Estimates, from a fitted model

For each compound: ML-estimated volume per atom [Å³]; ML-estimated heat of formation [eV/atom]; ML-estimated Debye characteristic temperature [kelvin]; ML-estimated thermal conductivity [W/(m K)]
V6Be4O19 12.8 -2.50 420 4.3
Nb6SI11 31 -0.71 150 1.0
BaZr0.86Fe0.14O3 14.4 -3.47 500 3.7
Tm2Ti1.94V0.06O7 [Fd-3m, #227] 11.5 -3.64 510 1.9
NaAs 24 -0.40 240 1.4
CaSi4NiO10 12.4 -2.96 550 3.1
Ca3O8Pt4 12.8 -1.70 330 11
Sr5MnAl3Ge4 26 -0.53 270 1.4
Nd4P6O21 12.8 -3.18 440 2.4
Cl6PbTe2 30 -0.74 140 0.65
ScBr3 30 -1.99 170 1.7
CsMgBO3 15.7 -2.72 310 1.9
Rb2CdBr4 37 -1.67 130 0.68
AlCa3SbO7 11.9 -2.96 580 2.4
VLa4ClO8 16.4 -3.47 340 1.9
H6MnB2Cl2 12.3 -0.49 290 2.1
SnPr2Se5 25 -1.52 230 1.0
GaFeCoO4 10.4 -1.81 560 5.9
BaCo2Ge2O8 13.6 -1.98 360 2.5
Sn2Li3H3O12 10.0 -1.24 420 2.1
Lu0.43Ho0.57VO4 13.1 -3.16 410 6.5
BiNa3As2S8 [P21/c, #14] 24 -0.60 210 0.80
CoNaH8N2F6 8.8 -1.49 410 1.8
AlNaEuSe3 27 -1.62 200 1.2
CuGa4La 18.9 -0.49 320 27
FeH16F6S2N4Br2 10.8 -0.90 270 1.2
Zn2V2H8B2Cl2O7 11.1 -1.46 350 1.6
LiBaAsO4 14.5 -2.47 360 2.5
Ni3Sr2NaO6 12.5 -1.96 400 3.1
AgTaSe2 21 -0.68 180 4.8
Ni2Ca4ZnH5O3 11.6 -1.40 450 2.8
Zr2Se4Br2O11 17.1 -1.76 250 2.0